- non-crystalline 66.7Nb$_{2}$O$_{5}$-21.7TiO$_{2}$-11.7SiO$_{2}$ (mol%): ML-r²SCAN (remark: a learned potential made the glass) low-frequency dielectric constant 22.4
- non-crystalline 37.9In$_{2}$O$_{3}$-46.9SnO$_{2}$-11ZnO-4.1GeO$_{2}$ (mol%): ML-r²SCAN (remark: a learned potential made the glass) low-frequency dielectric constant 15.4